Estimated by a model fitted to DFT

Mo migration by the interstitial mechanism in Al2O3 in R-3c (corundum, charge +4) was studied in ML-estimated HSE06, where its migration barrier equals 3.89 eV.

Within estimated HSE06, interstitial Li next to interstitial O in monoclinic HfO2 in P21/c (remark: shallow levels aren't counted) is found to have a transition level above valence band (+2/+1) of 0.6 eV.